1. single-layer hafnium diselenide supported on platinum (100): ML-r2SCAN+rVV10 unrelaxed W$_{sep}$ 1.5 J m⁻²
2. single-layer platinum disulfide supported on titanium ditelluride: ML-r2SCAN+rVV10 unrelaxed W$_{sep}$ 0.3 J m⁻²
3. single-layer zirconium nitride chloride supported on titanium nitride (110): ML-r2SCAN+rVV10 unrelaxed W$_{sep}$ 1.2 J m⁻²
4. monolayer Sb2Te3 on RhTe2: ML-r2SCAN+rVV10 unrelaxed W$_{sep}$ 0.4 J m⁻²
5. monolayer PtTe2 on Nb(110): ML-r2SCAN+rVV10 unrelaxed W$_{sep}$ 2.0 J m⁻²
6. single-layer phosphorene supported on graphite: ML-r2SCAN+rVV10 unrelaxed W$_{sep}$ 0.3 J m⁻²
7. monolayer InSe on ZrSiSe: ML-r2SCAN+rVV10 unrelaxed W$_{sep}$ 0.3 J m⁻²
8. single-layer α-In$_2$Se$_3$ (octahedral indium down) supported on tin (100): ML-r2SCAN+rVV10 unrelaxed W$_{sep}$ 0.5 J m⁻²
9. single-layer α-In$_2$Se$_3$ (tetrahedral indium down) supported on Ta$_2$Se: ML-r2SCAN+rVV10 unrelaxed W$_{sep}$ 0.3 J m⁻²
10. single-layer molybdenum diselenide supported on AuIn$_2$ (111): ML-r2SCAN+rVV10 unrelaxed W$_{sep}$ 0.4 J m⁻²
11. single-layer α-In$_2$Se$_3$ (tetrahedral indium down) supported on magnesium (0001): ML-r2SCAN+rVV10 unrelaxed W$_{sep}$ 1.0 J m⁻²
12. single-layer bismuth selenide supported on copper (110): ML-r2SCAN+rVV10 unrelaxed W$_{sep}$ 1.6 J m⁻²
13. single-layer zirconium disulfide supported on niobium diselenide: ML-r2SCAN+rVV10 unrelaxed W$_{sep}$ 0.3 J m⁻²
14. single-layer germanium monosulfide supported on rhodium ditelluride: ML-r2SCAN+rVV10 unrelaxed W$_{sep}$ 0.3 J m⁻²
15. single-layer molybdenum ditelluride supported on Nb$_2$CS$_2$: ML-r2SCAN+rVV10 unrelaxed W$_{sep}$ 0.4 J m⁻²
16. single-layer palladium diselenide supported on Ti$_3$C$_2$Cl$_2$: ML-r2SCAN+rVV10 unrelaxed W$_{sep}$ 0.2 J m⁻²
17. single-layer bismuth oxyiodide supported on antimony (0001): ML-r2SCAN+rVV10 unrelaxed W$_{sep}$ 0.2 J m⁻²
18. single-layer bismuth oxychloride supported on Ti$_2$CCl$_2$: ML-r2SCAN+rVV10 unrelaxed W$_{sep}$ 0.2 J m⁻²
19. single-layer gallium selenide supported on titanium disulfide: ML-r2SCAN+rVV10 unrelaxed W$_{sep}$ 0.2 J m⁻²
20. single-layer α-In$_2$Se$_3$ (octahedral indium down) supported on cobalt disilicide (110): ML-r2SCAN+rVV10 unrelaxed W$_{sep}$ 2.0 J m⁻²
21. single-layer molybdenum ditelluride supported on rhenium (0001): ML-r2SCAN+rVV10 unrelaxed W$_{sep}$ 1.4 J m⁻²
22. monolayer WSi2N4 on Sb(0001): ML-r2SCAN+rVV10 unrelaxed W$_{sep}$ 0.2 J m⁻²
23. monolayer SnSe on PdBi2: ML-r2SCAN+rVV10 unrelaxed W$_{sep}$ 0.5 J m⁻²
24. single-layer titanium trisulfide supported on arsenic (0001): ML-r2SCAN+rVV10 unrelaxed W$_{sep}$ 0.3 J m⁻²
25. single-layer arsenene supported on silver (110): ML-r2SCAN+rVV10 unrelaxed W$_{sep}$ 0.8 J m⁻²
26. monolayer ZrS3 on NiTe2: ML-r2SCAN+rVV10 unrelaxed W$_{sep}$ 0.3 J m⁻²
27. single-layer antimonene supported on platinum (111): ML-r2SCAN+rVV10 unrelaxed W$_{sep}$ 2.0 J m⁻²
28. monolayer phosphorene on Ru(10-11): ML-r2SCAN+rVV10 unrelaxed W$_{sep}$ 4.9 J m⁻²
29. monolayer arsenene on Pt(111): ML-r2SCAN+rVV10 unrelaxed W$_{sep}$ 1.9 J m⁻²
30. single-layer indium monoselenide supported on copper (100): ML-r2SCAN+rVV10 unrelaxed W$_{sep}$ 0.9 J m⁻²
31. single-layer tin diselenide supported on vanadium (110): ML-r2SCAN+rVV10 unrelaxed W$_{sep}$ 6.9 J m⁻²
32. monolayer ZrNCl on PdBi2: ML-r2SCAN+rVV10 unrelaxed W$_{sep}$ 0.3 J m⁻²